# Machine-learning estimates for possibly hypothetical materials

ML MoSSe (S side down) contacted by Mo(110) by ML-r2SCAN+rVV10 with HSE06 band edges (remark: this method failed a lab check) => electron barrier 0.65 eV
(103)-oriented ZrTiAlV surface (space group I4/mmm) by ML-r2SCAN => surface energy 1.92 J/m2
VPt gate electrode on a-ZrO₂ by ML-r2SCAN (remark: a learned potential made the glass) => unrelaxed work of separation 3.09 J/m²
amorphous 72.8ZrO₂·15.6La₂O₃·11.6SiO₂ by ML-r2SCAN+rVV10 (remark: a learned potential made the glass) => density 5.45 g/cm³